Task: estimate the ML-r2SCAN+rVV10 result for the (101̄0) facet of Sr₃DyRhO₆ in R3̄c (remark: 4f levels left out).
Answer: E_vac − E_VBM 2.9 eV

Q: What does ML-HSE06+SOC give for an AlP₀.₇₅As₀.₂₅/Ga₀.₃₇₅Al₀.₆₂₅As heterostructure, pseudomorphic on GaAs(001) (remark: this method failed a lab check)?
A: The VBO (AlAs₀.₂₅P₀.₇₅ relative to Al₀.₆₂₅Ga₀.₃₇₅As) is -0.5 eV.

Task: estimate the ML-DFT-HSE06 result for C replacing Sb in Ga₂AlSb₃ in I4̄m2 (remark: further charges may be stable).
Answer: (-1/0) thermodynamic transition level above the valence band edge 0.0 eV

Task: estimate the ML-r2SCAN+U result for Fe3Cu7O14 in Cc.
Answer: bulk elastic modulus 178 GPa